Estimated by a model fitted to DFT

We ran ML-HSE06 on a Sc_Si substitution paired with an extra, interstitial Fe atom in 4H-SiC [P63mc] (remark: shallow levels aren't counted) and found that its ε(0/-1) referenced to the valence band edge is 2.65 eV.